Estimates, from a fitted model

For each compound: ML-estimated bandgap [electron volts]; ML-estimated melting point T_m [K]
Dy2Se4O11: 4.4 1002
Ga0.01Fe0.99Se: 0.9 1243
Sm2ZnPtO6: 2.5 1910
In0.2Ga0.8P (F-43m): 2.2 1475
InSnAsS: 0.60 959
OsP4Si4: 1.8 1646
ZnCr2S0.08Se3.92: 1.3 1518
Yb5MnSe2Cl3O12: 2.8 1464
Ag6NSe5Br: 1.2 787
TaCu2.9Ag0.1Se4: 2.4 1293
Zr0.87Ti0.13S3: 1.8 1468
Cu2Sn0.44Si0.56S3: 1.6 1168
KGeAs: 0.9 924
KRb2HoAl3Cl15: 6.6 658
SiCu1.88Ag0.12ZnS4: 3.0 1349
Rb4(ZrSe5)3: 1.8 1063